The (001) facet of tetragonal K2SeO4 (dipotassium selenate) (I4/m) was studied in ML-r²SCAN, where its VBM depth below vacuum equals 6.19 eV.

rhombohedral Ag4O8Ti3 (11-26) (R-3m) was studied in ML-r²SCAN, where its VBM depth below vacuum equals 5.82 eV.

Within ML-r²SCAN, triclinic F17Sc5 (011) (P1) is found to have a VBM depth below vacuum of 10.12 eV.

Within ML-r²SCAN, triclinic InLiO6V (101) (P-1) is found to have a VBM depth below vacuum of 6.53 eV.

Within ML-r²SCAN, orthorhombic CsO3YZn (011) (Cmcm) is found to have a VBM depth below vacuum of 4.13 eV.

tetragonal O10Se2Sr5Te3 (100) (P-421m) was studied in ML-r²SCAN+rVV10, where its VBM depth below vacuum equals 4.86 eV.

monoclinic Li4MoO5 (001) (Cc) was studied in ML-r²SCAN, where its VBM depth below vacuum equals 5.72 eV.

The (11-2) surface of Tl4ThTi2O12 (C2/m) was studied in ML-r²SCAN, where its VBM depth below vacuum equals 6.64 eV.

The (001) surface of RbAgZrSe2S (P21/m) was studied in ML-r²SCAN+rVV10, where its VBM depth below vacuum equals 3.56 eV.

tetragonal Al4Sb2SnTe (112) (P-42m) was studied in ML-r²SCAN+rVV10, where its VBM depth below vacuum equals 4.97 eV.

Within ML-r²SCAN+rVV10, orthorhombic CaCs2H4 (201) (Pbam) is found to have a VBM depth below vacuum of 3.78 eV.

Within ML-r²SCAN+rVV10, rhombohedral BiO4Si2 (11-23) (R32) is found to have a VBM depth below vacuum of 4.98 eV.

The (21-1) surface of RuWO6 (P2) was studied in ML-r²SCAN, where its VBM depth below vacuum equals 7.46 eV.

Within ML-r²SCAN, the (101) surface of Ga(SH)2F (P21/c) is found to have a VBM depth below vacuum of 6.86 eV.

The (121) surface of PrCoO3 (Pnma) was studied in ML-r²SCAN (remark: 4f levels left out), where its VBM depth below vacuum equals 5.52 eV.

Within ML-r²SCAN, monoclinic Rb3Sc2Te6Y (111) (C2/m) is found to have a VBM depth below vacuum of 4.29 eV.

Within ML-r²SCAN, tetragonal HgO6Ta2 (110) (P42/mnm) is found to have a VBM depth below vacuum of 7.46 eV.

Within ML-r²SCAN, the (11-20) facet of rhombohedral BaCO3 (barium carbonate) (R3m) is found to have a VBM depth below vacuum of 5.42 eV.

Within ML-r²SCAN+U+rVV10, the (0001) facet of trigonal Na2TiCl6 (sodium hexachlorotitanate(IV)) (P-3m1) is found to have a VBM depth below vacuum of 8.16 eV.

Within ML-r²SCAN+rVV10, monoclinic As2Rb4S5 (010) (Cm) is found to have a VBM depth below vacuum of 3.98 eV.

Within ML-r²SCAN+rVV10, triclinic As10Lu21RhSSe18 (011) (P1) is found to have a VBM depth below vacuum of 4.94 eV.

Within ML-r²SCAN, monoclinic InNaP2S7 (201) (C2) is found to have a VBM depth below vacuum of 6.17 eV.

Within ML-r²SCAN+rVV10, monoclinic O17Si9Te (001) (P21) is found to have a VBM depth below vacuum of 6.47 eV.

The (10-10) surface of Sc4V2O11 (P3m1) was studied in ML-r²SCAN+U, where its VBM depth below vacuum equals 7.59 eV.